Within ML-r²SCAN, Zn$_7$Sb$_9$SO$_{18}$F$_3$ in P3m1, #156 is found to have a shear modulus of 20.6 GPa.